Surrogate-model predictions

orthorhombic Ra2WO5 (Pnma), (001) slab by ML-r2SCAN → ionisation energy 3.77 eV
monoclinic Sr4Pd2Rh (C2/m) by ML-r2SCAN → G 16.1 GPa
tetragonal BeH2 (P4_2/mnm) by ML-r2SCAN (remark: without LO-TO splitting) → highest-frequency Γ mode without LO–TO splitting 1974 cm⁻¹
rhombohedral WTeSe (R3m) by ML-r²SCAN+rVV10 → hole effective mass m_p* 0.83 m_e
MgSb2 (P-3m1) by ML-r2SCAN → bulk resistivity at room temperature 38.5 micro-ohm cm
tetragonal Mg2CrWS2O4 (I4/mmm) by ML-r²SCAN+U → formation energy from the elements -2.04 eV atom⁻¹
orthorhombic Sc5Al14Zn2Ag5 (Amm2) by ML-r2SCAN → Drude plasma frequency 3.28 eV
monoclinic RbTlGeSe2S (C2/m), Rb vacancy by ML-DD-RSH-CAM (remark: further charges may be stable) → charge-state transition level (0/1-) referenced to the VBM 0.40 eV
Bi2SeS2 bilayer by ML-r²SCAN+rVV10 (remark: this method failed a lab check) → interlayer separation energy 0.273 J m-2
monoclinic K2Fe2C12O12·2H2O (P2_1/c) by ML-r²SCAN+rVV10 → G 15.7 GPa
trigonal RuB2O4F (P3_2), T = 300 K by ML-r2SCAN → lattice thermal conductivity κ_l in the absence of isotopic disorder 10.8 W/mK
amorphous Si43Al38Ta19 oxide by ML-HSE06 (remark: a learned potential made the glass) → estimated bandgap with tail states 5.03 eV
Be in Rh at 750 K by ML-r2SCAN → segregation free energy at grain boundaries (ΔF_seg) -0.59 eV
rhombohedral Be2TeSe (R3m) by ML-GW (G0W0 from r²SCAN) → estimated bandgap energy 3.20 eV
cubic Sc6Mg2C (Fm-3m), (111) slab by ML-r²SCAN+rVV10 → work function φ 3.97 eV
non-crystalline (Ta2O5)0.504(TiO2)0.361(BaO)0.135 by ML-r²SCAN+rVV10 (remark: a learned potential made the glass) → Young modulus 89 GPa